Learned estimates of DFT results for materials that may not exist:

At the ML-HSE06 level, Ca4Tl6Cd2H15F9 (P1) shows a predicted band gap of 2.80 eV.
At the ML-r2SCAN and r2SCAN+rVV10 level, BeCa₈As₆ (R3̄, rhombohedral) shows an electronic permittivity of 7.05.
At the ML-r2SCAN+rVV10 level, a-B₂₃.₂Al₈.₅Si₆.₉O₆₁.₄ (remark: a learned potential made the glass) shows a Young's modulus of 44.4 GPa.
According to ML-r2SCAN, a (115)-oriented surface of V₂Zn (Fmmm, orthorhombic) has a surface energy of 2.14 J/m2.
According to ML-r2SCAN, the ZrIr₂/Ge(100) interface has an interface energy of 0.69 J/m².
According to ML-r2SCAN, Sr₁₃Zn₄Bi₂Sb₂ (Immm, orthorhombic) has a plasma frequency of 1.42 eV.
At the ML-r2SCAN level, Ba₃CaSi₂ (Pmc2₁, orthorhombic) shows a static permittivity of 32.6.
At the ML-r2SCAN+rVV10 level, a (010)-oriented surface of C₃H₈NO₆PZn (P2₁/c, monoclinic) (from the bulk band edges) shows an ionization energy of 6.99 eV.